Rough figures, taken from calculations and perturbed at random

Calculations on F substituting for O paired with substitutional Zr on the In sublattice in bixbyite In2O3 with approximate HSE06 yield a binding energy of the pair in charge state +2 of -0.28 eV.
Calculations on a complex of a single Nb atom replacing Hf and substitutional Al on the Hf site at nearest-neighbour separation in monoclinic HfO2 with approximate HSE06 yield a binding energy with the Fermi level at the conduction band's bottom of 0.27 eV.
Calculations on a nearest-neighbor pair of a missing O atom and N at an O site in HfZrO4 (Pc) (an ordered alloy) with approximate HSE06 (remark: the host may rearrange around N_O–v_O(+7); N_O–v_O(+7) may not be converged; the host may rearrange around N_O(+5); N_O(+5) may not be converged; a level of N_O–v_O may be missing) yield an energy lowering upon pairing, N_O(+5) + v_O(+2) → N_O–v_O(+7) of -1.06 eV.
With approximate HSE06, we obtain for a single Sn atom replacing C as a nearest neighbour of the S_C substitutional defect in diamond (C) a pair binding energy (S_C(+1) + Sn_C(0) → S_C–Sn_C(+1)) of -0.55 eV.
Calculations on a complex of S substituting for N and substitutional Sc on the Al sublattice in wurtzite AlN with approximate HSE06 yield an association energy for S_N(+1) + Sc_Al(0) → S_N–Sc_Al(+1) of 0.43 eV.
Calculations on a nearest-neighbor pair of a vacant O site and F at an O site in wurtzite ZnO with approximate HSE06 yield a Fermi-level-dependent binding energy at the valence band's top of -1.17 eV.
Calculations on a N_C substitution beside Cl at a C site in 4H-SiC with approximate HSE06 yield a binding energy (positive if they attract) (Cl_C(-1) + N_C(+1) + e⁻ → Cl_C–N_C(-1)) of 0.48 eV.
With approximate HSE06, we obtain for the F interstitial adjacent to Mg on the Zr sublattice in m-ZrO2 (remark: Mg_Zr–F_i(-1) can rearrange into a lower defect; Mg_Zr–F_i can rearrange into a lower defect; F_i can rearrange into a lower defect) a binding energy associated with Mg_Zr(0) + F_i(-1) → Mg_Zr–F_i(-1) of 1.46 eV.
With approximate HSE06, we obtain for interstitial hydrogen beside a missing nitrogen atom in hexagonal BN a pair binding energy (v_N(+1) + H_i(+1) → v_N–H_i(+2)) of -0.25 eV.
With approximate HSE06, we obtain for the C_As-Ga_As complex in zinc-blende GaAs (F-43m) a binding energy (positive if they attract) (C_As(-1) + Ga_As(-2) → C_As–Ga_As(-3)) of -0.81 eV.
Calculations on C on N's site next to interstitial Ga in wurtzite GaN with approximate HSE06 yield a complex binding energy, C_N(-1) + Ga_i(+1) → C_N–Ga_i(0) of 1.32 eV.
With approximate HSE06, we obtain for the first-neighbour pair formed by the O_i defect and Ge on the Al sublattice in α-Al2O3 a binding energy of the -3 complex of 0.41 eV.
Calculations on N on O's site next to a vacancy of O in hafnon, HfSiO4 with approximate HSE06 yield a fixed-charge binding energy for N_O(+1) + v_O(+2) → N_O–v_O(+3) of 0.06 eV.
Calculations on the V_O-V_O complex in α-quartz SiO2 with approximate HSE06 (remark: v_O–v_O(+2) may not be converged) yield a pair binding energy (v_O(0) + v_O(+2) → v_O–v_O(+2)) of 0.93 eV.
With approximate HSE06, we obtain for the Sb_Si-Si_i pair in c-Si a defect-pair binding energy for Sb_Si(+1) + Si_i(+1) → Sb_Si–Si_i(+2) of -0.69 eV.